Calculated results with some random noise added

We ran approximate HSE on the silicon–tellurium complex (SiAs–TeAs) in zinc blende GaAs (F-43m) and found that its complex binding energy (isolated defects minus complex) for (Si_As-Te_As)^{0} from Si_As^{-1} + Te_As^{+1} is 0.27 eV.
We ran approximate HSE on the germanium–hafnium complex (GeY–HfY) in C-type Y2O3 and found that its complex binding energy (isolated defects minus complex) for neutral defects is 2.86 eV.
We ran approximate HSE on the boron–manganese complex (BGa–MnGa) in hexagonal GaN and found that its complex binding energy (isolated defects minus complex) for Fermi level in the middle of the gap is 0.23 eV.
When the germanium–vacancy complex (GeAl–VO) in alpha-Al2O3 is calculated with approximate HSE (remark: Ge_Al–v_O can rearrange into a lower defect), the complex binding energy (isolated defects minus complex) for (Ge_Al-V_O)^{0} from Ge_Al^{0} + V_O^{0} is 2.35 eV.
When the lanthanum–vacancy complex (LaHf–VO) in ZrHfO4 (Pc) (an ordered alloy) is calculated with approximate HSE, the complex binding energy (isolated defects minus complex) for (La_Hf-V_O)^{+1} from La_Hf^{-1} + V_O^{+2} is 1.43 eV.
We ran approximate HSE on the gallium–vacancy complex (GaSi–VSi) in diamond cubic Si and found that its complex binding energy (isolated defects minus complex) for (Ga_Si-V_Si)^{-1} from Ga_Si^{-1} + V_Si^{0} is 0.85 eV.
When the carbon–molybdenum complex (CS–MoW) in 2H-WS2 is calculated with approximate HSE, the complex binding energy (isolated defects minus complex) for neutral defects is 0.09 eV.
When the gallium–vacancy complex (GaMg–VMg) in B1 MgO is calculated with approximate HSE, the complex binding energy (isolated defects minus complex) for (Ga_Mg-V_Mg)^{0} from Ga_Mg^{+1} + V_Mg^{-1} is 0.52 eV.
We ran approximate HSE on the scandium–vacancy complex (ScSi–VSi) in 4H-SiC (remark: Sc_Si–v_Si(-4) may not be converged; Sc_Si–v_Si can rearrange into a lower defect; v_Si can rearrange into a lower defect) and found that its complex binding energy (isolated defects minus complex) for (Sc_Si-V_Si)^{-4} from Sc_Si^{-1} + V_Si^{-3} is -0.94 eV.
We ran approximate HSE on the lithium–oxygen complex (LiAl–ON) in wurtzite AlN (P63mc) and found that its complex binding energy (isolated defects minus complex) for (Li_Al-O_N)^{0} from Li_Al^{-1} + O_N^{+1} is 1.03 eV.
We ran approximate HSE on the sodium–vacancy complex (NaZn–VS) in zinc blende ZnS and found that its complex binding energy (isolated defects minus complex) for (Na_Zn-V_S)^{+1} from Na_Zn^{-1} + V_S^{+2} is 1.34 eV.
When Ti on Hf's site next to Y on Hf's site in monoclinic HfO2 (P21/c) is calculated with approximate HSE, the complex binding energy (isolated defects minus complex) for Fermi level in the middle of the gap is 0.03 eV.